Machine-learning estimates, not calculations

Task: estimate the ML-estimated r2SCAN+rVV10 result for ZrH₂ (112) (I4/mmm) grown on CsICl₂ (11-20) (R-3m) (remark: this method failed a lab check: work of separation).
Answer: W_sep 1.8 J m-2

Q: What does ML-estimated r2SCAN+rVV10 give for Ti₉Se₂ (010) (Pbam) grown on Rh (111) (Fm-3m)?
A: The W_sep is 3.85 J m-2.

Q: What does ML-estimated r2SCAN+rVV10 give for Ru (10-11) (P6₃/mmc) grown on Cu₃Al (001) (Pmmn)?
A: The W_sep is 4.43 J m-2.

Q: What does ML-estimated r2SCAN+rVV10 give for TaSb₂ (001) (C2/m) grown on HfSi (001) (Pnma)?
A: The W_sep is 2.67 J m-2.

Task: estimate the ML-estimated r2SCAN+rVV10 result for Nb₅Se₄ (100) (I4/m) grown on BiGaO₃ (100) (Pcca) (remark: this method failed a lab check: work of separation).
Answer: W_sep 0.56 J m-2

Q: What does ML-estimated r2SCAN+rVV10 give for Pm-3m HfRu(111) on R-3m PtTe(0001)?
A: The W_sep is 2.37 J m-2.

Q: What does ML-estimated r2SCAN+rVV10 give for Ti₄O₅ (001) (I4/m) grown on K₂PtCl₆ (100) (Fm-3m) (remark: this method failed a lab check: work of separation)?
A: The W_sep is 1.52 J m-2.

Q: What does ML-estimated r2SCAN+rVV10 give for Im-3m Nb(100) on P-3m1 TiTe2(0001)?
A: The W_sep is 2.14 J m-2.